A fitted model's guesses for possibly hypothetical materials (not first-principles results):

With ML-r2SCAN, we obtain for PtAl4Ge5 [Pmma] an estimated band gap of 0.00 eV.
Calculations on Y3VCo8 [R3m] with ML-r2SCAN yield an estimated band gap of 0.00 eV.